Surrogate-model predictions

bixbyite indium(III) oxide, Hf incorporated on the In sublattice next to Cr in an interstitial position by ML-estimated HSE06 => association energy (Hf_In⁺ + Crᵢ⁰ -> (Hf_In–Crᵢ)⁺, positive = bound) 0.11 eV
alpha-aluminum oxide, Ag incorporated on the Al sublattice next to H in an interstitial position by ML-estimated HSE06 (remark: shallow levels aren't counted) => charge-state transition level (+/2+) under the CBM 8.07 eV
monoclinic zirconium dioxide [P2₁/c], Sc incorporated on the Zr sublattice next to C in an interstitial position by ML-predicted HSE06 => association energy (Sc_Zr⁻ + Cᵢ⁺ -> (Sc_Zr–Cᵢ)⁰, positive = bound) 0.59 eV
α-calcium fluoride, vacancy on the F sublattice next to K in an interstitial position by ML-HSE06 (remark: shallow levels aren't counted) => charge-state transition level (0/+) under the CBM 1.9 eV
zinc-blende gallium(III) arsenide [F4̄3m], Cu in an interstitial position next to F in an interstitial position by estimated HSE06 => association energy (Cuᵢ⁺ + Fᵢ⁻ -> (Cuᵢ–Fᵢ)⁰, positive = bound) 0.56 eV
cubic zinc sulphide, Na incorporated on the Zn sublattice next to Si incorporated on the S sublattice by ML-estimated HSE06 => association energy (EF at the CBM, positive = bound) -1.29 eV
ZB indium(III) phosphide, As incorporated on the In sublattice next to Y incorporated on the In sublattice by surrogate HSE06 => association energy (As_In⁰ + Y_In⁰ -> (As_In–Y_In)⁰, positive = bound) 0.22 eV
β-silicon nitride, Hf incorporated on the Si sublattice next to Zr incorporated on the Si sublattice by estimated HSE06 (remark: shallow levels aren't counted) => charge-state transition level (-/0) referenced to the VBM 4.07 eV
β-Ga2O3 [C2/m], Ni on Ga's site next to interstitial O by estimated HSE06 => association energy (EF at the CBM, positive = bound) -0.34 eV
m-hafnia, F incorporated on the O sublattice next to La incorporated on the Hf sublattice by estimated HSE06 => association energy (neutral pair from neutral constituents, positive = bound) 5.35 eV
SiC (silicon carbide) [F4̄3m], migration of the Y_C–V_C pair, 3C, charge state -1 by ML-predicted HSE06 => migration barrier 5.33 eV
quartz-type germania, Se incorporated on the O sublattice next to Sn incorporated on the Ge sublattice by ML-predicted HSE06 (remark: shallow levels aren't counted) => charge-state transition level (0/+) referenced to the VBM 1.61 eV
quartz (silicon dioxide) [P3₂21], P incorporated on the O sublattice next to P incorporated on the Si sublattice by ML-estimated HSE06 => association energy (EF at the CBM, positive = bound) 0.76 eV
CuAu-type In₀.₅Ga₀.₅As, Lu incorporated on the In sublattice next to Na in an interstitial position, long-range-ordered alloy by estimated HSE06 => association energy (neutral pair from neutral constituents, positive = bound) 0.02 eV
C [Fd-3m], N on C's site next to interstitial Cr by ML-estimated HSE06 => association energy (N_C⁻ + Crᵢ⁰ -> (N_C–Crᵢ)⁻, positive = bound) 3.47 eV
diamond cubic silicon [Fd3̄m], H in an interstitial position next to Na in an interstitial position by ML-predicted HSE06 (remark: shallow levels aren't counted) => charge-state transition level (0/2+) referenced to the VBM 0.14 eV
rhombohedral LaAlO3 [R-3c], W on La's site next to a vacancy of La by ML-HSE06 => association energy (W_La³⁺ + V_La²⁻ -> (W_La–V_La)⁺, positive = bound) 1.37 eV
HfZrO4 [Pc], B on Hf's site next to Ta on Hf's site, an ordered alloy by estimated HSE06 => association energy (B_Hf⁰ + Ta_Hf⁺ -> (B_Hf–Ta_Hf)⁺, positive = bound) 0.31 eV
Y2O3 [Ia-3], Se migration by the interstitial mechanism, bixbyite, charge -2 by ML-estimated r²SCAN => migration barrier 1.7 eV
anatase titania, I incorporated on the O sublattice next to P incorporated on the Ti sublattice by ML-HSE06 (remark: shallow levels aren't counted) => charge-state transition level (4+/6+) referenced to the VBM 0.72 eV
GaP (gallium(III) phosphide) [F4̄3m], migration of the Pt interstitial, zinc-blende, charge state +2 by ML-r²SCAN => migration barrier 1.04 eV
periclase (magnesia), Ti incorporated on the Mg sublattice next to Fe in an interstitial position by ML-HSE06 => association energy (Ti_Mg²⁺ + Feᵢ²⁺ -> (Ti_Mg–Feᵢ)⁴⁺, positive = bound) -1.6 eV
α-gallium(III) nitride, B incorporated on the Ga sublattice next to Cl incorporated on the N sublattice by estimated HSE06 => association energy (neutral pair from neutral constituents, positive = bound) 1.26 eV
TaN (tantalum mononitride) [P6̄m2], migration of the Co_N–V_N pair, WC-type by estimated r²SCAN => migration barrier 4.39 eV